Source of all values: a machine-learned model estimating the named method's output, not calculations or measurements. Some random noise has been added.

Estimated HSE06 | an interstitial Au atom and Nb at an interstitial site in adjacent positions in the SiGe lattice (remark: all defects neutral) | defect-pair binding energy | 1.41 eV
Density functional theory with estimated HSE06 puts the total complex binding energy (summed formation energies of the neutral constituents minus that of the neutral cluster) for a single PSiV defect in Ge (Fd-3m) at 1.2 eV.
Turning to the nearest-neighbour pair of an interstitial O atom and the Cr interstitial in germanium, the estimated HSE06 pair dissociation energy (energy needed to split the neutral pair into isolated neutral defects) amounts to about 0.86 eV.
Next is the nearest-neighbour pair of an extra Co atom between lattice sites and Br on the Ge sublattice in SiGe, ordered as zinc blende (the real alloy is random), where estimated HSE06 puts the binding energy (neutral pair relative to its separate neutral parts, positive if bound) at 1.82 eV.
Evaluating the defect-pair binding energy (all species neutral, positive for attraction) for a substitutional H atom directly beside an interstitial Ta atom in Si (Fd-3m) with estimated HSE06 gives 2.84 eV.
Result for Sr on a host lattice site and B at an interstitial site on neighbouring sites in Ge (Fd-3m) (remark: all defects neutral), estimated HSE06 level, pairwise binding energy: 2.22 eV.
